Estimates for ideal, clean interfaces

ML-r2SCAN+rVV10 predicts that Cu(111) on TaB(111) (CrB structure) (remark: this method has passed no lab check, and failed one on pairs that react) has an interface separation energy of 3.65 J m⁻². ML-r2SCAN+rVV10 predicts that Hf₅Te₄(100) covered by TbHg(100) has a work of separation per unit area of 1.7 J m⁻². ML-r2SCAN+rVV10 gives BP(111)B covered by K₂Pt(111) a work of separation per unit area of 1.45 J m⁻². ML-r2SCAN+rVV10 predicts that TiSe(101̄0) covered by Na(100) has a work of separation per unit area of 0.68 J m⁻². ML-r2SCAN+rVV10 gives Dy(101̄0) covered by TiSi(001) a work of separation per unit area of 2.76 J m⁻². ML-r2SCAN+rVV10 gives V(100) covered by W₅Si₃(100) a work of separation per unit area of 3.9 J m⁻². ML-r2SCAN+rVV10 predicts that BaTiF₆(011̄2) covered by cubic HfO₂(110) has a work of separation per unit area of 2.1 J m⁻². ML-r2SCAN+rVV10 gives PtS(101) covered by ScPd₃(100) (remark: this method failed a lab check: work of separation) a work of separation per unit area of 2.67 J m⁻². ML-r2SCAN+rVV10 gives P63/mmc AuSn(0001) on Fm-3m PmPo(100) a work of separation per unit area of 1.44 J m⁻². ML-r2SCAN+rVV10 predicts that TiO₂(112) (I4₁/amd) covered by LaCu₂(101̄1) (remark: this method failed a lab check: work of separation) has a work of separation per unit area of 1.32 J m⁻². ML-r2SCAN+rVV10 gives P63/mmc NbSe2(0001) on Pm-3m TiRe(100) a work of separation per unit area of 2.64 J m⁻². ML-r2SCAN+rVV10 predicts that KLaO₂(0001) covered by PtS(110) has a work of separation per unit area of 0.62 J m⁻². ML-r2SCAN+rVV10 predicts that MgF₂(101) covered by KPrS₂(0001) has a work of separation per unit area of 0.22 J m⁻². ML-r2SCAN+rVV10 predicts that Ni(001)/TeO₂(101) (remark: this method failed a lab check: a work of adhesion's change between two substrates) has an interface separation energy of 1.55 J m⁻². ML-r2SCAN+rVV10 predicts that BaSnO₃(100) covered by ScB₂(101̄1) (remark: this method failed a lab check: work of separation) has a work of separation per unit area of 2.56 J m⁻². ML-r2SCAN+rVV10 predicts that HfRu(110) covered by TiSe(101̄0) has a work of separation per unit area of 2.26 J m⁻².